Machine-learning estimates, not calculations

Crystal, Method, Remark, Work of separation [J/m²]
Pm-3m Ti3InN(100) on P21/c TlAsS2(001), ML-r²SCAN+rVV10, this method failed a lab check: work of separation, 2.9
Im-3m Ta (100)/P4₂/mcm AgTaF₆ (001), ML-r²SCAN+rVV10, this method failed a lab check: work of separation, 1.7
Cmcm Pd₃Te₂ (010)/Pmmn Ag₃Sn (100), ML-r²SCAN+rVV10, -, 1.7
Pm-3m MgAg (110)/Cmcm ZrSi₂ (021), ML-r²SCAN+rVV10, -, 1.9
I-42m Cu₂CdSnS₄ (001)/F-43m GaAs (100), ML-r²SCAN+rVV10, -, 0.9
P2/c InTaO₄ (010)/Pnma Sr₃SiO (010), ML-r²SCAN+rVV10, -, 1.6
P6₃/mmc Ti₃SiC₂ (0001)/Pm-3m HfRu (111), ML-r²SCAN+rVV10, -, 4.8
C2/c SnNb₂O₆ (100)/C2/m Ca₃V₂O₈ (100), ML-r²SCAN+rVV10, -, 0.4
R-3m PtTe(0001) on P42/nmc Nb4O5(201), ML-r²SCAN+rVV10, -, 1.1
C2/m BaBiO3(10-1) on F-43m LiZnN(110), ML-r²SCAN+rVV10, -, 2
R-3m Bi (01-12)/Pnma BaH₂ (100), ML-r²SCAN+rVV10, this method failed a lab check: work of separation, 0.6
P6₃/mmc Cr₂AlC (0001)/C2/m NiPS₃ (001), ML-r²SCAN+rVV10, this method failed a lab check: work of separation, 2.7